Estimates, from a fitted model

ML-estimated highest phonon frequency [cm⁻¹]:
Sr1.3Ba0.7ScSbO6 = 780
Cl4CsMoSe2 = 420
Sc1.9In0.1O3 = 700
Br2CoO6 = 930
Na2S3Se (space group P21/c) = 420
WV1.92Ti0.08 = 340
ILiMg2O6 = 730
I3LuO12 = 900
Gd0.98Sm0.02Ag3O3 = 540
FeMgMnO4 = 670
FeLi2O8Te2 = 780
Rb2LiInCl6 = 320
As7Ba3Cd6Ho = 190
Mo1.16Hf0.84Se4 (space group P63/mmc) = 310
Na5.64Tl0.36MnTe4 = 210
MgAl2SiO6 = 1000
RbAl(CH2)4 = 3300
Sr0.98Ca0.02CoO2.5 = 670
Te0.95Se0.05 = 160
Al0.89Sc0.2B1.8 = 880
AsGd2O2 = 490
RbLiMoO4 = 930
KS3Ta = 430
Pm2Te0.3S2.7 = 310
Ge0.99Mn0.01S2 = 430
praseodymium orthotantalate (PrTaO4) = 820
nitrogen trichloride (NCl3) = 1000
MoSbTi (space group F-43m) = 290
CoO5SmSr2 = 700
Ba6Br20Co3Eu4H6 = 590
Sr2Al1.6Mn0.4O5 = 880
Ag9S18Ta3Tm4 = 370